Surrogate-model predictions

formula  method  remark  separation work [J m-2]
Fm-3m Au(100) on P3121 BaZnO2(10-10)  ML-r2SCAN+rVV10  this method failed a lab check: work of separation  1.16
SmRh(100) [Pm-3m] grown on TlCl(100) [Pm-3m]  ML-r2SCAN+rVV10  this method failed a lab check: work of separation  1.33